These calculated values have been blurred a little, so none is exact.

We consider Sc_Al-C_N in AlN, for which the approximate DFT-HSE06 metastable E_CBM - E(+1/0) is about 5.24 eV.
Approximate DFT-HSE06 puts the metastable E_CBM - E(+5/+4) for C on O's site next to C on O's site in HfZrO4 (Pc, an ordered alloy) (remark: a level of C_O–C_O may be missing) at about 4.46 eV.
For reference, the approximate DFT-HSE06 metastable E_CBM - E(+1/0) for Ge_Si-As_Si in quartz (SiO2) (P3_221) is 3.30 eV.
The value we adopt for the approximate DFT-HSE06 metastable E_CBM - E(+1/0) of H_i-Vac_O in α-quartz SiO2 (P3_221) is 2.47 eV.
The metastable E_CBM - E(-5/-6) that approximate DFT-HSE06 assigns to O_i-Ti_Hf in polar orthorhombic HfO2 (Pca2_1) (remark: Ti_Hf–O_i(-6) may not be converged) is 0.57 eV.
We consider Si_Ga-F_N in GaN, for which the approximate DFT-HSE06 metastable E_CBM - E(+3/+2) is 1.51 eV.
Within the approximate DFT-HSE06 approximation, the metastable E_CBM - E(-2/-3) for H_i-C_Si in beta-Si3N4 takes the value 2.1 eV.
Modelling Vac_Ge-F_O in alpha-quartz GeO2 (P3_121) (remark: F_O–v_Ge(-3) may not be converged; F_O–v_Ge can rearrange into a lower defect) with approximate DFT-HSE06, one finds that the metastable E_CBM - E(-2/-3) is about 1.6 eV.
